Values estimated by a neural network for materials that may not exist (not calculations).

ML-DFT-r2SCAN run on Co24Au5 (space group I4/m, no. 87) finished: largest atomic moment = 2.10 μB